{"compound": "monoclinic barium nickel oxide Ba4Ni2O7 (010) surface", "space_group": "C2/c", "method": "ML-r²SCAN", "surface energy [J/m²]": 0.63}